## Ba2Ca10O13SeZn2 (C2/c, monoclinic)
ML-r²SCAN results
hole Frohlich coupling: 5.4

## Co6MoTi (P4/mmm, tetragonal)
ML-r²SCAN results
resistivity times mean free path along worst axis: 15.8 ×10⁻¹⁶ Ω m²

## Rb2CdZnCl6 (Fm-3m)
ML-r2SCAN + SOC results
conduction spin splitting coefficient α: 0.0000 eV Å

## Ga2N4SrTi (I-42m, tetragonal), point defect Va_N, at the defect's most favorable μ limit
ML-r2SCAN with HSE06 band edges results
remark: further charges may be stable
formation energy with Fermi level at valence band top (charge +2): -1.43 eV